In place of calculations or measurements, all entries below give a machine-learned model's estimate of what the named method would yield. Some random noise has been added.

The predicted relaxed interfacial work of separation for an overlayer of Cu(111) on B-terminated aluminium diboride-type ZrB2(0001) with a sheet density of 3.3e14 oxygen atoms per cm² at the buried interface (remark: this method has passed no lab check, and failed one on pairs that react), using estimated r²SCAN+rVV10, is 3.18 J/m2.
We report the estimated r²SCAN+rVV10 relaxed adhesion energy (work per area to split the interface, minimized over which surface keeps the impurity) for the Pt(111)/fluorite-type CaF2(111) boundary decorated with 1.2e15 fluorine atoms per square centimetre (remark: this method failed a lab check: a work of adhesion's change between two substrates) as about 0.50 J/m2.
For Mo(110) in contact with SiO2(0001) (quartz type) across an interface containing nitrogen at a coverage of 1/3 ML (remark: not checked against measurements), the separation energy per unit area (after relaxation, impurity kept on the side that minimizes the energy) at the estimated r2SCAN level of theory is 0.2 J/m2.
If estimated r2SCAN is used for Ag(111) on rutile-type IrO2(110) with an amount of sulfur equivalent to 0.94 ML trapped beneath the film (remark: not checked against measurements), the resulting work of separation is 0.3 J/m2.
When a film of Cu(111) on molybdenum disilicide-type WSi2(001) with fluorine impurities at 7.3e14 cm⁻² at the interface (remark: this method has passed no lab check, and failed one on pairs that react) is treated with estimated r²SCAN+rVV10, the work of separation is 0.5 J/m2.
The entry for an interface holding aluminum at 5.8 atoms per nm² between Ni(111) and rutile-type SnO2(110) (remark: this method failed a lab check: a work of adhesion's change between two substrates) records the estimated r²SCAN+rVV10 relaxed work of separation (cost per unit area of detaching the film, with the impurity on the more favourable face) as 2.9 J/m2.
Note that the estimated r2SCAN impurity-modified work of separation for Cu3Au(111)/CrB-type VB(101) with 0.17 ML of chromium between film and substrate (remark: not checked against measurements) is 3.2 J/m2.
